Approximate values from a learned model for real and hypothetical materials:

At the ML-r²SCAN+rVV10 and r²SCAN level, yttrium indium telluride (YInTe$_{3}$) (space group #11) shows a maximum polar-mode LO frequency ω$_{LO}$ of 213 cm-1.